# Approximate values from a learned model for real and hypothetical materials (not simulated directly)

With ML-r2SCAN+rVV10 with HSE06 band edges, we obtain for a TiC(100) contact to 1L ZrSe2 (remark: this method failed a lab check) a Schottky barrier Φn of 0.25 eV.

With ML-r2SCAN+rVV10, we obtain for the (0001) surface of LaOCl (R-3m) an ionisation energy of 7.70 eV.